An isolated Cu solute atom in 3C-Ag was studied in ML-r2SCAN meta-GGA, where its solution energy relative to the elemental solute equals 0.42 eV. Within ML-HSE06+SOC, In₀.₁₂₅Al₀.₈₁₂₅Ga₀.₀₆₂₅N/In₀.₁₈₇₅Al₀.₈₁₂₅N grown on ZnO(101̄0) (remark: this method failed a lab check) is found to have a VBM of In₀.₁₂₅Al₀.₈₁₂₅Ga₀.₀₆₂₅N relative to In₀.₁₈₇₅Al₀.₈₁₂₅N of -0.11 eV.